Surrogate-model predictions

1. Cu3Au(111) on top of InGaSb2(100) [zincblende (110)]: surrogate r2SCAN+rVV10 (remark: this method failed a lab check: work of separation) ideal work of separation 1.37 J/m²